Task: estimate the ML-G0W0 with spin-orbit coupling result for TiSn7O8(TeO4)8 (space group P-1).
Answer: predicted bandgap energy 3.5 eV

Task: estimate the ML-HSE result for TiRb15Pd14H16 (space group P1).
Answer: predicted bandgap energy 0.6 eV

Task: estimate the ML-GW (G0W0 from r2SCAN) result for NH4LuP2O7 (space group P21/c).
Answer: predicted bandgap energy 8.8 eV

Task: estimate the ML-HSE result for BaCaZn2Si2Ni3Ge3 (space group P-1).
Answer: predicted bandgap energy 0.0 eV

Task: estimate the ML-HSE result for BaHfAsP (space group R3m).
Answer: predicted bandgap energy 0.0 eV

Task: estimate the ML-HSE result for Rb8Sr8S9O3 (space group P21).
Answer: predicted bandgap energy 3.3 eV

Task: estimate the ML-HSE result for NbZr2Te6 (space group C2/m).
Answer: predicted bandgap energy 0.0 eV

Task: estimate the ML-HSE result for Pd9Fe3Al8Si12O48 (space group P1).
Answer: predicted bandgap energy 2.0 eV

Task: estimate the ML-HSE result for VZnGe (space group P4/nmm).
Answer: predicted bandgap energy 0.0 eV

Q: What does ML-HSE give for CuCoSnS4 (space group Imma)?
A: The predicted bandgap energy is 1.4 eV.

Q: What does ML-HSE give for CoMgAs2O7 (space group Pnma)?
A: The predicted bandgap energy is 4.1 eV.

Task: estimate the ML-HSE result for MgTa3Co4Ge4 (space group Ccce).
Answer: predicted bandgap energy 0.0 eV

Q: What does ML-HSE give for Zn3Ga2SeS5 (space group R3)?
A: The predicted bandgap energy is 3.0 eV.

Task: estimate the ML-HSE result for Ta8Al4Si3C12 (space group Cmcm).
Answer: predicted bandgap energy 0.0 eV

Task: estimate the ML-HSE result for BaP2Sn2 (space group I4/mmm).
Answer: predicted bandgap energy 0.0 eV

Task: estimate the ML-HSE result for CsOsCl6 (space group R-3m).
Answer: predicted bandgap energy 2.2 eV

Task: estimate the ML-HSE result for monoclinic Nd4Al2O9 (remark: 4f levels left out).
Answer: predicted bandgap energy 5.7 eV

Q: What does ML-HSE give for Li3AuS2 (space group R-3m)?
A: The predicted bandgap energy is 3.3 eV.

Task: estimate the ML-HSE result for Zn9CrCd6S17 (space group P1).
Answer: predicted bandgap energy 1.9 eV

Q: What does ML-GW (G0W0 from r2SCAN) give for Na4Hf5O12 (space group C2/m)?
A: The predicted bandgap energy is 6.4 eV.

Q: What does ML-DD-RSH-CAM with spin-orbit coupling give for Li6WO6 (space group Pmn21)?
A: The predicted bandgap energy is 7.1 eV.

Q: What does ML-HSE give for SrMgP2O6 (space group Pmn21)?
A: The predicted bandgap energy is 6.4 eV.

Task: estimate the ML-HSE result for Ba2Nb2O7 (space group Imma).
Answer: predicted bandgap energy 3.8 eV

Task: estimate the ML-HSE result for Sc3Se5 (space group P-1).
Answer: predicted bandgap energy 1.3 eV